{"formula": "Si0.91Mg0.05Ti0.04O1.467N0.322 glass", "xc": "ML-hybrid DFT (HSE06)", "remark": "a learned potential made the glass", "estimated gap with tail states [eV]": 3.7}
{"formula": "amorphous Cu62Al35Ta3", "xc": "ML-DFT (r2SCAN)", "remark": "a learned potential made the glass", "formation energy [eV/atom]": -0.1}
{"formula": "AgMnS3Sc", "sg": "P21/m, no. 11", "xc": "ML-DFT (r2SCAN)", "hole mass [m_e]": 1.8}
{"formula": "Ag6F12Y", "sg": "R-3, no. 148", "xc": "ML-DFT (r2SCAN)", "shear modulus [GPa]": 11}
{"formula": "zinc(0001)/ML WSSe (S side down)", "xc": "ML-r²SCAN+rVV10", "unrelaxed work of separation [J/m²]": 0.4}
{"formula": "PdSn3(111) surface", "sg": "Immm, no. 71", "xc": "ML-DFT (r2SCAN)", "work function [eV]": 4.3}
{"formula": "Hf2Zr3Ti5Zn4", "sg": "P63/mmc", "xc": "ML-DFT (r2SCAN)", "estimated band gap [eV]": 0.0}
{"formula": "Cmcm ZrGe2(010) on Cmcm CaPtO3(011)", "xc": "ML-r²SCAN+rVV10 with HSE06 band edges", "remark": "this method failed a lab check", "electron barrier [eV]": 1.5}
{"formula": "interface between a-P0.9B0.1O2.4 and gallium arsenide", "xc": "ML-r²SCAN with hybrid band edges", "remark": "a learned potential made the glass; this method failed a lab check", "electron barrier [eV]": 4.0}
{"formula": "nickel monosilicide/a-HfO2 interface", "xc": "ML-DFT (r2SCAN)", "remark": "a learned potential made the glass", "unrelaxed work of separation [J/m²]": 1.6}
{"formula": "S2Se2SiSr2(10-1) surface", "sg": "P21/m, no. 11", "case": "from the bulk band edges", "xc": "ML-r²SCAN+rVV10", "ionization energy [eV]": 4.5}
{"formula": "antimony(0001)/ML MoSSe (S side down)", "xc": "ML-r²SCAN+rVV10", "unrelaxed work of separation [J/m²]": 0.3}
{"formula": "N2O8S2Sb2Zr", "sg": "P-1, no. 2", "xc": "ML-DFT (r2SCAN)", "mean lattice thermal conductivity with one isotope of each element at 300 K by the Boltzmann equation in r2SCAN [W/(m K)]": 1.2}
{"formula": "P213 CoSi(110) on Fm-3m LiF(100), fit 2", "xc": "ML-r²SCAN+rVV10 with HSE06 band edges", "remark": "this method failed a lab check", "electron barrier [eV]": 5.6}
{"formula": "Al2BrF25Sr10", "sg": "Fd-3m, no. 227", "xc": "ML-DFT (r2SCAN)", "shear modulus [GPa]": 33}
{"formula": "Sc2(CN2)3", "sg": "R-3c", "case": "Zn on Sc's site", "xc": "ML-r²SCAN with HSE06 band edges", "remark": "further charges may be stable", "transition level above valence band (0/-1) [eV]": 1.1}
{"formula": "La21N8P8Sb8Y3", "sg": "P21/m, no. 11", "xc": "ML-PBEsol + spin-orbit coupling", "phonon-limited resistivity at 300 K [μΩ cm]": 111}
{"formula": "Pt(001) on Ta2C(01−12) (anti-CdI2 structure)", "xc": "ML-r²SCAN+rVV10", "remark": "this method failed a lab check", "work of separation [J/m²]": 5.1}
{"formula": "P21/c hafnium oxide (11-1) with a Pm-3m YMg(100) overlayer", "xc": "ML-r²SCAN+rVV10 with HSE06 band edges", "remark": "this method failed a lab check", "electron barrier [eV]": 1.0}
{"formula": "Pm-3m YPt3(111) on P42/mnm SnO2(101)", "xc": "ML-r²SCAN+rVV10", "remark": "this method failed a lab check", "work of separation [J/m²]": 2.5}
{"formula": "C10H7Br5O2", "sg": "Cc, no. 9", "xc": "ML-hybrid DFT (HSE06)", "estimated band gap [eV]": 4.3}
{"formula": "Li2CuTaO4", "sg": "Pc", "xc": "ML-DFT (r2SCAN)", "estimated band gap [eV]": 1.9}
{"formula": "RhTe on GaAs(001)", "xc": "ML-DFT (r2SCAN)", "interface energy [J/m²]": 0.6}
{"formula": "Al2GaIn2RhSc3", "sg": "Amm2, no. 38", "xc": "ML-DFT (r2SCAN)", "bulk modulus [GPa]": 97}
{"formula": "Ag2Cs3KSb2", "sg": "Pm, no. 6", "xc": "ML-r²SCAN+rVV10", "electron effective mass [electron masses]": 0.4}
{"formula": "Pa-3 iron disulfide (100) with an I4/mmm indium(001) overlayer", "xc": "ML-r²SCAN+rVV10 with HSE06 band edges", "remark": "this method failed a lab check", "electron barrier [eV]": 0.5}
{"formula": "Be2F5Ni(100) surface", "sg": "Cmcm, no. 63", "xc": "ML-DFT (r2SCAN)", "surface energy [J/m²]": 0.3}
{"formula": "largely disordered Sc3Al/a-ZrO2 interface", "xc": "ML-DFT (r2SCAN)", "remark": "a learned potential made the glass", "unrelaxed work of separation [J/m²]": 4.9}
{"formula": "LaRu2/AlGaAs2(001) Schottky junction", "xc": "ML-DFT (r2SCAN)", "interface energy [J/m²]": -1.3}
{"formula": "GeHfNi", "sg": "Cmcm, no. 63", "case": "germanium hopping between interstitial positions, path: the easiest", "xc": "ML-r²SCAN on a learned potential's paths", "migration barrier [eV]": 1.0}
{"formula": "TaSb4O9", "sg": "P2/c", "case": "(11-1) surface, from the bulk band edges", "xc": "ML-r²SCAN+U", "ionization energy [eV]": 5.7}
{"formula": "rhodium(001) on top of zinc metatitanate (0001)", "xc": "ML-r²SCAN+rVV10 with HSE06 band edges", "electron barrier [eV]": 2.1}